Surrogate-model predictions

1. ferroelectric orthorhombic HfO₂, complex formed by Ta substituting for Hf and Re substituting for Hf: estimated HSE (remark: shallow levels aren't counted) E(3−/4−) - E_VBM 5.4 eV